README: all listed values are machine-learned estimates of what the stated method would give and should not be cited as calculations or measurements. Some random noise has been added.

Modelling Nb on Ca's site next to interstitial Pd in CaF2 (Fm-3m) with ML-predicted DFT-HSE06, one finds that the binding energy (positive if they attract) (between neutral defects) is about 1.3 eV.
Property: neutral-state binding energy; system: one S atom adsorbed on the sheet in the first coordination shell of the P-on-Mo substitution in monolayer MoS₂; ML-predicted DFT-HSE06 value: 0.6 eV.
ML-predicted DFT-HSE06 predicts the binding energy (positive if they attract) (between neutral defects) for the copper-ruthenium pair (Cu<sub>Ti</sub>–Ru<sub>i</sub>) in tetragonal SrTiO<sub>3</sub> (I4/mcm) to be about 5.10 eV.
The ML-predicted DFT-HSE06 functional places the association energy for neutral defects (> 0 is attractive) for S on O's site next to vanadium on La's site in hexagonal La2O3 (P-3m1) at -0.05 eV.
Turning to Re on Al's site next to S on As's site in zinc-blende AlAs (F-43m), the ML-predicted DFT-HSE06 E_bind (neutral defects, positive = bound) amounts to 0.3 eV.
Q: What is the ML-predicted DFT-HSE06 association energy (> 0 is attractive) for neutral defects for Be on Si's site next to W on Si's site in 4H-SiC (P63mc)? A: 1.74 eV.
Within ML-predicted DFT-HSE06, the binding energy of the complex (positive = bound) for neutral defects for Cd-site Cr next to the O interstitial (Cr$_\text{Cd}$–O$_\text{i}$) in zinc-blende CdTe comes to 2.9 eV.
In the case of Na on Ga's site next to P on O's site in β-Ga2O3 (C2/m), the binding energy (positive if they attract) (between neutral defects) from ML-predicted DFT-HSE06 is 2.2 eV.
Method: ML-predicted DFT-HSE06; property: E$_{bind}$ (positive if bound) for neutral defects; structure: the W$_\text{Be}$–As$_\text{Be}$ complex in wurtzite beryllium oxide (P6$_{3}$mc); value: 1.5 eV.
At the ML-predicted DFT-HSE06 level, the pair binding energy (positive = bound) for neutral pair from neutral constituents for the complex formed by Sr replacing Hf and Sb replacing O in hafnium zirconate (HfZrO4) (Pc, an ordered alloy) is 2.4 eV.
The entry for a Cu interstitial next to a Ni substitutional on Si in 4H-SiC (#186) records the ML-predicted DFT-HSE06 binding energy (positive if they attract) (between neutral defects) as 3.2 eV.
ML-predicted DFT-HSE06 puts the binding energy (positive if they attract) (between neutral defects) for the complex formed by Cl substituting for S and Zr at an interstitial site in 2H-WS2 at about 0.8 eV.
In the ML-predicted DFT-HSE06 description of the complex formed by La replacing Hf and B replacing Hf in monoclinic HfO₂, the binding energy (positive means attraction) for neutral defects is about 0.9 eV.
Applied to Hf_{Zn}–O_{i} in zinc-blende ZnSe, ML-predicted DFT-HSE06 gives the binding energy (neutral defects, positive means attraction) as 4.61 eV.
At the ML-predicted DFT-HSE06 level, the pair binding energy (neutral defects, energy released on pairing) for the yttrium–scandium complex (Y_Si–Scᵢ) in HfSiO₄ (I4₁/amd) is 7.78 eV.
For the binding energy (positive if they attract) (between neutral defects) for palladium replacing scandium next to selenium replacing oxygen (PdSc–SeO) in cubic scandium(III) oxide, the ML-predicted DFT-HSE06 value is 1.63 eV.
The ML-predicted DFT-HSE06 result for the pair binding energy (energy cost of separating the pair) for neutral pair from neutral constituents of Ba replacing Si paired with a Zn interstitial defect in 4H-SiC is 3.40 eV.
Density functional theory with ML-predicted DFT-HSE06 puts the pair binding energy for neutral defects (positive means attraction) for the Cd_{Zn}-N_{S} associate in zinc-blende ZnS (F-43m) at 1.3 eV.
